These calculated values have been blurred a little, so none is exact

Crystal  Symmetry  System  Functional  Remark  Result
4H-SiC  -  Sc$_{\mathrm{Si}}$–As$_{\mathrm{Si}}$ complex  approximate HSE06 hybrid DFT  -  binding energy (positive if they attract) (As_Si(+1) + Sc_Si(0) → As_Si–Sc_Si(+1)) 0.09 eV
bixbyite In$_{2}$O$_{3}$  -  O$_{\mathrm{i}}$–Hf$_{\mathrm{In}}$ complex  approximate HSE06 hybrid DFT  -  binding energy (positive if they attract) (Hf_In(+1) + O_i(-2) → Hf_In–O_i(-1)) 1.44 eV
CaF2  Fm-3m  O on F's site next to interstitial F  approximate HSE06 hybrid DFT  O_F–F_i(-2) is lower with its parts further apart  binding energy (positive if they attract) (Fermi level at the conduction band's bottom) -0.79 eV
monoclinic HfO$_{2}$  P2$_{1}$/c  S$_{\mathrm{O}}$–La$_{\mathrm{Hf}}$ complex  approximate HSE06 hybrid DFT  a level of La_Hf–S_O may be missing  binding energy (positive if they attract) (La_Hf(-1) + S_O(0) → La_Hf–S_O(-1)) 0.06 eV
2H-MoS2  P63/mmc  Ta on Mo's site next to a vacancy of Mo  approximate HSE06 hybrid DFT  Ta_Mo–v_Mo(-3) may not be converged  binding energy (positive if they attract) (Ta_Mo(-1) + v_Mo(-2) → Ta_Mo–v_Mo(-3)) -0.81 eV
corundum (Al$_{2}$O$_{3}$)  -  V$_{\mathrm{O}}$–C$_{\mathrm{Al}}$ complex  approximate HSE06 hybrid DFT  C_Al–v_O can rearrange into a lower defect  binding energy (positive if they attract) (between neutral defects) 1.73 eV
As1 Ga1  -  Si$_{\mathrm{Ga}}$–Mg$_{\mathrm{Ga}}$ complex  approximate HSE06 hybrid DFT  -  binding energy (positive if they attract) (Fermi level at mid-gap) 0.62 eV
cubic diamond (C)  -  V$_{\mathrm{C}}$–V$_{\mathrm{C}}$ complex  approximate HSE06 hybrid DFT  -  binding energy (positive if they attract) (v_C(0) + v_C(+1) → v_C–v_C(+1)) 3.69 eV
A-La$_{2}$O$_{3}$  -  V$_{\mathrm{La}}$–F$_{\mathrm{O}}$ complex  approximate HSE06 hybrid DFT  F_O–v_La can rearrange into a lower defect  binding energy (positive if they attract) (F_O(+1) + v_La(-3) → F_O–v_La(-2)) 0.47 eV
Ga1 In1 O4 Zn1  P2/m  W$_{\mathrm{In}}$–N$_{\mathrm{O}}$ complex, ordered alloy  approximate HSE06 hybrid DFT  N_O–W_In(+7) has rearranged away from the named sites; N_O–W_In(+7) may not be converged; N_O(+4) may not be converged; W_In(+3) may not be converged  binding energy (positive if they attract) (N_O(+4) + W_In(+3) → N_O–W_In(+7)) -2.49 eV
ordered Hf$_{0.5}$Zr$_{0.5}$O$_{2}$  Pc  Mg$_{\mathrm{Hf}}$–Al$_{\mathrm{Hf}}$ complex, ordered alloy  approximate HSE06 hybrid DFT  the host may rearrange around Al_Hf–Mg_Hf(+1); a lower state of Al_Hf–Mg_Hf(+1) may be missing; the host may rearrange around Mg_Hf(+1); a lower state of Mg_Hf(+1) may be missing  binding energy (positive if they attract) (Al_Hf(0) + Mg_Hf(+1) → Al_Hf–Mg_Hf(+1)) 1.52 eV
zinc-blende ZnS  -  H$_{\mathrm{i}}$–V$_{\mathrm{S}}$ complex  approximate HSE06 hybrid DFT  -  binding energy (positive if they attract) (v_S(0) + H_i(+1) → v_S–H_i(+1)) 2.34 eV
zinc-blende Si$_{0.5}$Ge$_{0.5}$  F-43m  P$_{\mathrm{Si}}$–C$_{\mathrm{Si}}$ complex, ordered alloy  approximate HSE06 hybrid DFT  C_Si–P_Si(+1) can rearrange into a lower defect; C_Si(0) can rearrange into a lower defect; P_Si(+1) can rearrange into a lower defect  binding energy (positive if they attract) (Fermi level at the valence band's top) 0.15 eV
MgO  Fm-3m  vacancy of Mg next to a vacancy of Mg  approximate HSE06 hybrid DFT  v_Mg–v_Mg(-4) may not be converged  binding energy (positive if they attract) (v_Mg(-2) + v_Mg(-2) → v_Mg–v_Mg(-4)) -1.63 eV
beta-Ga$_{2}$O$_{3}$  C2/m  Li$_{\mathrm{Ga}}$–In$_{\mathrm{Ga}}$ complex  approximate HSE06 hybrid DFT  -  binding energy (positive if they attract) (In_Ga(0) + Li_Ga(-1) → In_Ga–Li_Ga(-1)) 0.1 eV
wurtzite GaN  P63mc  Ge on Ga's site next to Ge on Ga's site  approximate HSE06 hybrid DFT  -  binding energy (positive if they attract) (Ge_Ga(+1) + Ge_Ga(+1) → Ge_Ga–Ge_Ga(+2)) -0.43 eV
rhombohedral perovskite LaAlO$_{3}$  -  V$_{\mathrm{O}}$–V$_{\mathrm{Al}}$ complex  approximate HSE06 hybrid DFT  -  binding energy (positive if they attract) (v_Al(-3) + v_O(+2) → v_Al–v_O(-1)) 1.8 eV
monoclinic ZrO2  P21/c  Mg on Zr's site next to interstitial H  approximate HSE06 hybrid DFT  -  binding energy (positive if they attract) (Mg_Zr(-2) + H_i(-1) → Mg_Zr–H_i(-3)) 0.13 eV
alpha-quartz SiO$_{2}$  P3$_{2}$21  Sn$_{\mathrm{Si}}$–Mg$_{\mathrm{Si}}$ complex  approximate HSE06 hybrid DFT  -  binding energy (positive if they attract) (Mg_Si(-1) + Sn_Si(0) → Mg_Si–Sn_Si(-1)) 0.18 eV
rutile SnO$_{2}$  -  Nb$_{\mathrm{Sn}}$–N$_{\mathrm{O}}$ complex  approximate HSE06 hybrid DFT  -  binding energy (positive if they attract) (between neutral defects) 1.6 eV
rutile TiO$_{2}$  -  V$_{\mathrm{O}}$–Al$_{\mathrm{Ti}}$ complex  approximate HSE06 hybrid DFT  sensitive to the host's soft mode  binding energy (positive if they attract) (Fermi level at mid-gap) 0.1 eV
h-BN  P63/mmc  Si on B's site next to interstitial H  approximate HSE06 hybrid DFT  -  binding energy (positive if they attract) (Si_B(+1) + H_i(+1) → Si_B–H_i(+2)) -0.13 eV
Al1 As1  -  Te$_{\mathrm{As}}$–Si$_{\mathrm{Al}}$ complex  approximate HSE06 hybrid DFT  -  binding energy (positive if they attract) (Si_Al(+1) + Te_As(+1) → Si_Al–Te_As(+2)) -0.91 eV
Ga1 P1  -  Cd$_{\mathrm{Ga}}$–Cd$_{\mathrm{Ga}}$ complex  approximate HSE06 hybrid DFT  -  binding energy (positive if they attract) (between neutral defects) 0.5 eV